Surrogate-model predictions

GaP, S in interstitial configuration in charge state 0, zinc-blende / estimated HSE06 / migration barrier 1 eV
fluorite CeO2, vacant oxygen site next to a V_O vacancy / ML-estimated HSE06 / binding energy of the complex formed via v_O(0) + v_O(0) → v_O–v_O(0) 0.15 eV
cubic GaAs, P_Ga-V_As complex / ML-estimated HSE06 / binding energy of the +2 complex 0.81 eV
TiO2 (I41/amd), Zn migration by the vacancy mechanism, anatase, on Ti's site, paired with a vacancy of Ti, charge -6 / estimated HSE06 / migration barrier 2.08 eV
AlN (P63mc), migration of interstitial As, wurtzite, charge 0 / surrogate r2SCAN / migration barrier 1.18 eV
A-type La2O3, substitutional zinc on the lanthanum sublattice beside tantalum substituting for lanthanum / surrogate HSE06 (remark: shallow levels aren't counted) / transition level below conduction band (+1/-1) 0.82 eV
hafnon, HfSiO4, Na_Si-Zn_Hf complex / ML-predicted HSE06 (remark: shallow levels aren't counted) / distance of the -4/-5 level below the conduction band 3.62 eV
CuAu-I ordered InGaAs2, Si_As-Ti_Ga complex, an ordered alloy / surrogate HSE06 / complex binding energy, Si_As(-1) + Ti_Ga(+1) → Si_As–Ti_Ga(0) 0.45 eV
4H-SiC, complex formed by Fe substituting for Si and vanadium substituting for Si / estimated HSE06 hybrid DFT / binding energy of the complex for (Fe(Si)-vanadium(Si))¹⁻ from Fe(Si)¹⁻ + vanadium(Si)⁰ (energy released on pairing) 0.49 eV
monoclinic HfO2, B on Hf's site next to interstitial K / surrogate HSE06 (remark: shallow levels aren't counted) / -1/-2 level, VBM-referenced 5.07 eV
wurtzite ZnO, C_i interstitial paired with a Ni_i interstitial / ML-estimated HSE06 / binding energy (positive if they attract) (between neutral defects) 0.69 eV
monoclinic ZrO2, C on Zr's site next to Ti on Zr's site / ML-estimated HSE06 / energy lowering upon pairing, C_Zr(0) + Ti_Zr(0) → C_Zr–Ti_Zr(0) 0.51 eV
α-quartz GeO2 (P3121), La_Ge-H_i pair / surrogate HSE06 / pair binding energy at total charge +1 1.1 eV
Sc2O3 (Ia-3), interstitial F diffusion, bixbyite, charge +1 / ML-estimated r2SCAN / rate-limiting migration barrier 2.16 eV
B3 AlAs, Be_Al-Fe_Al complex / ML-predicted HSE06 / binding energy at E_F = the valence band's top 0.33 eV
theta-Al2O3, C_O-Lu_Al pair / ML-predicted HSE06 (remark: shallow levels aren't counted) / position of the +3/+2 level above the VBM 1.77 eV
α-quartz SiO2 (P3221), Fe atom at an interstitial site beside a Cd_Si substitution / surrogate HSE06 / energy lowering upon pairing, Cd_Si(-2) + Fe_i(0) → Cd_Si–Fe_i(-2) 0.56 eV
orthorhombic YF3, Ge interstitial with charge +2 / ML-r2SCAN / migration enthalpy 1.33 eV
crystalline InGaZnO4, with Ga and Zn ordered in rows, interstitial H atom adjacent to K substituting for Ga / ML-predicted HSE06 / binding energy at E_F = mid-gap 1.33 eV
Si2N2O, I interstitial with charge +1, orthorhombic / ML-r2SCAN / energy barrier for diffusion (excluding formation) 0.76 eV
bixbyite In2O3, Ti substituting for In next to W substituting for In / ML-estimated HSE06 / binding energy associated with Ti_In(+1) + W_In(+3) + e⁻ → Ti_In–W_In(+3) -0.51 eV
ZrSiO4 (I4_1/amd, #141), complex formed by a Sb substitutional on Zr and an interstitial vanadium atom / estimated DFT-HSE06 / binding energy of the complex (neutral defects, positive = bound) 2.54 eV
zinc-blende ZnSe, Ca at a site normally held by Zn with the Mg-on-Zn substitution as its nearest neighbour / ML-HSE06 / binding energy for E_F pinned at mid-gap 0.03 eV
Cu2O (Pn-3m), nitrogen replacing an oxygen atom paired with sulfur on the oxygen site / surrogate HSE06 / pair binding energy at total charge -1 0 eV
rhombohedral LaAlO3, complex of a single Si atom replacing O and the Ca-on-Al substitution at nearest-neighbour separation / ML-estimated HSE06 / charge-conserving binding energy for Ca_Al(-1) + Si_O(+2) → Ca_Al–Si_O(+1) 1.11 eV
CaF2 (Fm-3m), vacancy left by a missing F atom in the first coordination shell of substitutional B on the Ca site / surrogate HSE06 (remark: shallow levels aren't counted) / 0/-1 charge-state transition energy above the VBM 8.07 eV
HfZrO4 (Pc), extra, interstitial H atom beside Li substituting for Zr, an ordered alloy / ML-HSE06 / defect-pair binding energy for Li_Zr(+1) + H_i(+1) → Li_Zr–H_i(+2) 0.64 eV
B1 MgO, Sn on the Mg sublattice adjacent to Ga occupying one Mg site / ML-HSE06 (remark: shallow levels aren't counted) / ε(+3/+1) referenced to the valence band edge 4.08 eV
molybdenum disulfide (P63/mmc), vanadium hopping between interstitial positions, bulk 2H, q=+2 / ML-r2SCAN meta-GGA / migration barrier 1.44 eV
hexagonal BN, O replacing a N atom beside I on the N site / estimated HSE06 / fixed-charge binding energy (q = -1) 1.41 eV
rutile SnO2, one Ni atom in place of a host Sn atom paired with substitutional S on the O site at nearest-neighbour distance / ML-estimated HSE06 / E_B (neutral) 2.16 eV
wurtzite GaN, substitutional Nb on the Ga sublattice beside substitutional Al on the Ga sublattice / surrogate HSE06 / reaction energy gain for Al_Ga(0) + Nb_Ga(0) → Al_Ga–Nb_Ga(0) 0.02 eV